Estimated by a model fitted to DFT

{"compound": "Imm2 Cu2GeTe3(101) on top of Fm-3m HfO2(111)", "method": "ML-predicted r2SCAN+rVV10", "remark": "this method failed a lab check: work of separation", "work per unit area to separate the interface into two free surfaces [J m-2]": 0.64}
{"compound": "Pa-3 PdAs2(110) on top of I-42d AgGaS2(101)", "method": "ML-predicted r2SCAN+rVV10", "remark": "this method failed a lab check: work of separation", "work per unit area to separate the interface into two free surfaces [J m-2]": 0.91}
{"compound": "I4/mmm In(001) on top of Fm-3m Au(100)", "method": "ML-predicted r2SCAN+rVV10", "work per unit area to separate the interface into two free surfaces [J m-2]": 2.04}
{"compound": "Fd-3m YIr2(111) on top of Pnma Sr2Si(100)", "method": "ML-predicted r2SCAN+rVV10", "remark": "this method failed a lab check: work of separation", "work per unit area to separate the interface into two free surfaces [J m-2]": 2.94}
{"compound": "P63/mmc V2AlC(0001) on top of Fm-3m Rb2PbCl6(111)", "method": "ML-predicted r2SCAN+rVV10", "remark": "this method failed a lab check: work of separation", "work per unit area to separate the interface into two free surfaces [J m-2]": 2.81}
{"compound": "P6/mmm YSi2(10-10) on top of P6/mmm NbB2(0001)", "method": "ML-predicted r2SCAN+rVV10", "work per unit area to separate the interface into two free surfaces [J m-2]": 3.95}
{"compound": "P63/mmc Ti3Al(0001) on top of Pnnm RuP2(010)", "method": "ML-predicted r2SCAN+rVV10", "remark": "this method failed a lab check: work of separation", "work per unit area to separate the interface into two free surfaces [J m-2]": 4.52}
{"compound": "Pnma TiSi(210) on top of P4/nmm LiOH(001)", "method": "ML-predicted r2SCAN+rVV10", "remark": "this method failed a lab check: work of separation", "work per unit area to separate the interface into two free surfaces [J m-2]": 0.48}
{"compound": "P4/mmm NbIr(100) on top of Pm-3m TaIr3(110)", "method": "ML-predicted r2SCAN+rVV10", "work per unit area to separate the interface into two free surfaces [J m-2]": 7.17}
{"compound": "Cu3Au(111) on Y2Si2O7(111) (thortveitite structure)", "method": "ML-predicted r2SCAN+rVV10", "remark": "this method failed a lab check: a work of adhesion's change between two substrates", "reversible work per unit area to separate the interface into two free surfaces [J m-2]": 0.81}
{"compound": "P-3m1 Ta2C(0001) on Fm-3m ScB12(110)", "method": "ML-predicted r2SCAN+rVV10", "work per unit area to separate the interface into two free surfaces [J m-2]": 5.04}
{"compound": "Pnnm PtGe2(010) on R-3m MoB2(01-12)", "method": "ML-predicted r2SCAN+rVV10", "work per unit area to separate the interface into two free surfaces [J m-2]": 2.51}
{"compound": "Fm-3m LuS(100) on top of R-3m Ti8C5(01-12)", "method": "ML-predicted r2SCAN+rVV10", "work per unit area to separate the interface into two free surfaces [J m-2]": 1.66}
{"compound": "I4/m Ba2CaWO6(101) on top of I-42d CuGaS2(101)", "method": "ML-predicted r2SCAN+rVV10", "work per unit area to separate the interface into two free surfaces [J m-2]": 0.89}
{"compound": "P6/mmm ZrB2(10-11) on top of P-6m2 NbN(10-10)", "method": "ML-predicted r2SCAN+rVV10", "work per unit area to separate the interface into two free surfaces [J m-2]": 3.15}
{"compound": "I41/amd YSi2(001) on top of Cmcm ScGe(001)", "method": "ML-predicted r2SCAN+rVV10", "work per unit area to separate the interface into two free surfaces [J m-2]": 1.8}